Estimated by a model fitted to DFT

Formula & Symmetry & Case & Functional & Result \\
\hline
cubic GaP & - & Ga-site vacancy next to Cl at an interstitial site & surrogate HSE06 & binding energy E$_{b}$ (> 0 is attractive) for (V$_{\mathrm{Ga}}$-Cl$_{\mathrm{i}}$)$^{1+}$ from V$_{\mathrm{Ga}}^{0}$ + Cl$_{\mathrm{i}}^{1+}$ 1.74 eV \\
antiferrodistortive SrTiO$_{3}$ & - & substitutional Sc impurity at the Sr site next to K at an interstitial site & ML-HSE06 & binding energy E$_{b}$ (> 0 is attractive) for neutral defects 0.13 eV \\
cubic InP & F$\bar{4}$3m, No. 216 & substitutional Hf impurity at the In site next to a substitutional S impurity at the P site & ML-estimated HSE06 & binding energy E$_{b}$ (> 0 is attractive) for (Hf$_{\mathrm{In}}$-S$_{\mathrm{P}}$)$^{0}$ from Hf$_{\mathrm{In}}^{1+}$ + S$_{\mathrm{P}}^{1+}$ + 2 e⁻ -0.35 eV \\
m-HfO$_{2}$ & - & substitutional Re impurity at the Hf site next to Co at an interstitial site & ML-HSE06 & binding energy E$_{b}$ (> 0 is attractive) for (Re$_{\mathrm{Hf}}$-Co$_{\mathrm{i}}$)$^{3+}$ from Re$_{\mathrm{Hf}}^{1+}$ + Co$_{\mathrm{i}}^{2+}$ -0.25 eV \\